Surrogate-model predictions

- rhombohedral NaLuS2(10-14) grown on orthorhombic InS(100): surrogate r²SCAN+rVV10 W_sep 0.47 J m⁻²
- Sc(0001)/RuSi(110) interface: surrogate r²SCAN+rVV10 (remark: this method has passed no lab check, and failed one on pairs that react) W_sep 3.64 J m⁻²
- cubic YMg(110) grown on cubic ScPt(110): surrogate r²SCAN+rVV10 W_sep 2.22 J m⁻²
- hexagonal La(0001) grown on orthorhombic NiSi(001): surrogate r²SCAN+rVV10 W_sep 3.04 J m⁻²
- orthorhombic Ta5B6(010) grown on orthorhombic Te2SO7(010): surrogate r²SCAN+rVV10 (remark: this method failed a lab check: work of separation) W_sep 0.87 J m⁻²
- Al3Sc(111)/V-terminated SrVO3(001) interface: surrogate r²SCAN+rVV10 (remark: this method has passed no lab check, and failed one on pairs that react) W_sep 1.94 J m⁻²
- orthorhombic Co2Si(101) grown on hexagonal WN(10-10): surrogate r²SCAN+rVV10 W_sep 2.83 J m⁻²
- cubic CuBr(110) grown on trigonal Se(10-10): surrogate r²SCAN+rVV10 W_sep 0.2 J m⁻²
- Fd-3m YRh2(110) on I41/amd Sn(101): surrogate r²SCAN+rVV10 W_sep 3.12 J m⁻²
- tetragonal Mo5Si3(101) grown on L12 HfIr3(111): surrogate r²SCAN+rVV10 W_sep 5.17 J m⁻²
- tetragonal CrO2(110) grown on monoclinic Pt6Si5(001): surrogate r²SCAN+rVV10 W_sep 2.98 J m⁻²
- cubic CoGa(110) grown on orthorhombic CaBr2(110): surrogate r²SCAN+rVV10 (remark: this method failed a lab check: work of separation) W_sep 0.34 J m⁻²
- hexagonal C(0001) grown on tetragonal Mo5Si3(100): surrogate r²SCAN+rVV10 W_sep 0.75 J m⁻²
- cubic Ir(110) grown on orthorhombic Co2Si(100): surrogate r²SCAN+rVV10 W_sep 5.81 J m⁻²
- bcc W(110) grown on L10 MnPt(001): surrogate r²SCAN+rVV10 W_sep 4.7 J m⁻²
- cubic FeNi3(110) grown on bcc Na(110): surrogate r²SCAN+rVV10 W_sep 1.61 J m⁻²